Approximate values from a learned model for real and hypothetical materials (not simulated directly)

We ran ML-r2SCAN+rVV10 on Rb2Sn(SH)6 in R-3 and found that its CBM effective mass is 0.6 m₀.
We ran ML-DFT-r2SCAN on Na₂ThRe₂S₆ in I4̄m2 and found that its CBM effective mass is 1.8 m₀.
When FeTcO₃ in P1̄ is calculated with ML-DFT-r2SCAN, the CBM effective mass is 5 m₀.
When Ge₂₈H₄₆Na₂N₄ in P1̄ is calculated with ML-r2SCAN+rVV10, the CBM effective mass is 0.9 m₀.